# ML estimates for real and hypothetical materials

[ML-DFT (r2SCAN)] Ba₃Ca₇Cu₂ScSi₂ (P3̄m1, No. 164): interband contribution to ε_2 at 0.75 eV = 33.9
[ML-DFT (r2SCAN)] Ga₆OPd₁₇Sn (P3̄m1, No. 164): interband contribution to ε_2 at 0.75 eV = 50.1
[ML-DFT (r2SCAN)] IrPt₂Si₂ (C2/m, No. 12): interband contribution to ε_2 at 0.75 eV = 23.3
[ML-DFT (r2SCAN)] PSe₅Y₆ (C2/m, No. 12): interband contribution to ε_2 at 0.75 eV = 31.7
[ML-DFT (r2SCAN)] Hg₂La₃Mg (Cmmm, No. 65): interband contribution to ε_2 at 0.75 eV = 35.8
[ML-DFT (r2SCAN)] Ag₄Mg₂SrY (R3̄m, No. 166): interband contribution to ε_2 at 0.75 eV = 38.8
[ML-DFT (r2SCAN)] NiSnSr (C2/m, No. 12): interband contribution to ε_2 at 0.75 eV = 30.2
[ML-DFT (r2SCAN)] CaS₃Y₂ (Immm, No. 71): interband contribution to ε_2 at 0.75 eV = 6.3
[ML-DFT (r2SCAN)] La2Y3Co6IrW (F-43m): interband contribution to ε_2 at 0.75 eV = 39.1
[ML-DFT (r2SCAN)] Ga₉Ge₅NiSr₁₂Y (Cmcm, No. 63): interband contribution to ε_2 at 0.75 eV = 16.0
[ML-DFT (r2SCAN)] YRh2Ge2 (P4/nmm): interband contribution to ε_2 at 0.75 eV = 51.0
[ML-DFT (r2SCAN)] Ta7Nb5 (Cmmm): interband contribution to ε_2 at 0.75 eV = 9.7
[ML-DFT (r2SCAN)] BaIr₄Mg₁₀Sr (P4/mmm, No. 123): interband contribution to ε_2 at 0.75 eV = 32.9
[ML-DFT (r2SCAN)] InMgSr₂ (Fm3̄m, No. 225): interband contribution to ε_2 at 0.75 eV = 28.8
[ML-DFT (r2SCAN)] Ca3Ir2Si3 (Pmm2): interband contribution to ε_2 at 0.75 eV = 33.1
[ML-DFT (r2SCAN)] Fe₂La₂Sr (P4/mbm, No. 127): interband contribution to ε_2 at 0.75 eV = 44.0
[ML-DFT (r2SCAN)] Ca₂Ce₄NNp₈Sn₆ (P1, No. 1): interband contribution to ε_2 at 0.75 eV = 29.6
[ML-DFT (r2SCAN)] Cu₂Ga₃Ge₃Zn₂ (P4, No. 75): interband contribution to ε_2 at 0.75 eV = 98
[ML-DFT (r2SCAN)] Ca4Al2DyO (P31m): interband contribution to ε_2 at 0.75 eV = 29.3
[ML-DFT (r2SCAN)] ScAl6V3Zn2 (Amm2): interband contribution to ε_2 at 0.75 eV = 37.7
[ML-DFT (r2SCAN)] AgIn₂Sr (Cmcm, No. 63): interband contribution to ε_2 at 0.75 eV = 35.5
[ML-DFT (r2SCAN)] Ca₃Mg₄Sr₂ (P3̄m1, No. 164): interband contribution to ε_2 at 0.75 eV = 30.6
[ML-DFT (r2SCAN)] Al₆CuRh₅ (Immm, No. 71): interband contribution to ε_2 at 0.75 eV = 45.5
[ML-DFT (r2SCAN)] AgAu₆Pd₂ (P4/mmm, No. 123): interband contribution to ε_2 at 0.75 eV = 23.3